Output of a DFT surrogate for materials that may not exist:

compound & space group & case & functional & remark & result \\
\hline
AlNTeZn & Pca21 & P substitutional on Te & ML-r²SCAN with HSE06 band edges & further charges may be stable & (0/-) charge transition level above the VBM 0.34 eV \\
CdAl2O4 (cadmium aluminate) & Fd-3m & O vacancy hopping, ion charge: -2, path: the easiest & ML-r²SCAN on a learned potential's paths & - & migration barrier E_m 0.95 eV \\
Ho2Ge2O7 & C2/m & - & ML-r²SCAN & 4f levels left out & estimated band-gap energy 4.69 eV \\
BiSb7Te12 & C2/m & Si substitutional on Te & an ML model of the study of a defect (r²SCAN+rVV10, against HSE06's band edges) & further charges may be stable & E_f(defect) at E_F = (E_V + E_C)/2 for the most favorable chemical potentials 1.69 eV \\